Machine-learning estimates, not calculations

- cubic C(111)/tetragonal AgTcO4(101) interface: surrogate r2SCAN+rVV10 interface separation energy 2.05 J/m^2
- face-centered cubic Pb(100)/hexagonal YGa2(0001) interface: surrogate r2SCAN+rVV10 interface separation energy 1.9 J/m^2
- cubic ScPtSb(110)/cubic C(110) interface: surrogate r2SCAN+rVV10 interface separation energy 2.75 J/m^2
- orthorhombic Nb2C(100)/orthorhombic CoGe2(111) interface: surrogate r2SCAN+rVV10 interface separation energy 3.02 J/m^2
- BaWO4(101) covered by CoAl(110): surrogate r2SCAN+rVV10 (remark: this method failed a lab check: a work of adhesion's change between two substrates) work of interfacial separation per unit area 0.46 J/m^2
- CsCl-type YAg(110)/TiO2(112) [I4_1/amd] interface: surrogate r2SCAN+rVV10 (remark: this method failed a lab check: work of separation) interface separation energy 1.95 J/m^2
- R-3m AgScO2(01-12) on I4/m Ga2Te5(101): surrogate r2SCAN+rVV10 interface separation energy 0.41 J/m^2
- trigonal Ti3O(10-11)/rhombohedral LiPb(11-20) interface: surrogate r2SCAN+rVV10 interface separation energy 2.03 J/m^2
- orthorhombic Cu2GeTe3(101)/cubic PbF2(111) interface: surrogate r2SCAN+rVV10 (remark: this method failed a lab check: work of separation) interface separation energy 0.5 J/m^2
- tetragonal AgGaS2(110)/orthorhombic perovskite NdRhO3(100) interface: surrogate r2SCAN+rVV10 interface separation energy 1.37 J/m^2
- cubic HoTl(100)/monoclinic Hf2Te(001) interface: surrogate r2SCAN+rVV10 interface separation energy 1.86 J/m^2
- Fm-3m CsF(100) on P42/mnm CoF2(100): surrogate r2SCAN+rVV10 interface separation energy 0.33 J/m^2